Estimates, from a fitted model

ML-estimated modulus of compression [GPa]:
WCrAlO₆, 200
Ga₀.₉As₀.₁, 58
Hf₂Si₄Nb₃, 178
Mg0.98Al0.02O2H2, 41.3
Lu₂Se₃, 55
Os₂Ba₆ON₆, 61
K2Ca3Ti3C2O14, 89
Li₀.₃Pt₅.₇ (#194), 269